{"formula": "BaEu₂Mo₄O₁₆", "sg": "C2/c", "xc": "ML-r2SCAN shifted to the HSE06 gap", "constringence": 24.9}